A fitted model's guesses for known or invented materials (not first-principles results)

| crystal | symmetry | system | functional | IP [eV] |
|---|---|---|---|---|
| In3GaAs4 | P-43m, cubic | (2 1 0)-oriented surface, from the bulk band edges | ML-HSE | 4.98 |
| calcium tetrafluoroborate (Ca(BF4)2) | C2/m, monoclinic | (1 0 0)-oriented surface, from the bulk band edges | ML-HSE | 11.38 |
| KZnGaF6 | Imma, orthorhombic | (0 1 0)-oriented surface, from the bulk band edges | ML-HSE | 8.99 |
| cesium tetrabromogallate (CsGaBr4) | I4/mmm, tetragonal | (1 0 3)-oriented surface, from the bulk band edges | ML-HSE | 7.75 |
| AgCuF5 | C2/c, monoclinic | (0 1 0)-oriented surface, from the bulk band edges | ML-r2SCAN+U | 8.72 |
| CaVO3Br | Pnma, orthorhombic | (1 0 0)-oriented surface, from the bulk band edges | ML-HSE | 8.45 |
| magnesium oxide (MgO) | Pnma, orthorhombic | (0 1 1)-oriented surface, from the bulk band edges | ML-r2SCAN+rVV10 | 5.49 |
| Cs2SrEuSb2 | P-4m2, tetragonal | (2 0 1)-oriented surface, from the bulk band edges | ML-HSE | 2.79 |
| calcium orthostannate (Ca2SnO4) | P4122, tetragonal | (1 0 0)-oriented surface, from the bulk band edges | ML-HSE | 6.09 |
| NaBa2BS4 | C2, monoclinic | (3 0 -1)-oriented surface, from the bulk band edges | ML-HSE | 4.93 |
| K8O3Br2 | C2/m, monoclinic | (1 1 0)-oriented surface, from the bulk band edges | ML-r²SCAN | 2.17 |
| Ga6SeO12 | R-3 | (10-17) surface, from the bulk band edges | ML-HSE | 8.85 |